Estimated by a model fitted to DFT

crystal  functional  ideal work of separation (W_sep) [J/m^2]
Cu (111) with a Cu3Al (021) overlayer  estimated r2SCAN+rVV10  3.38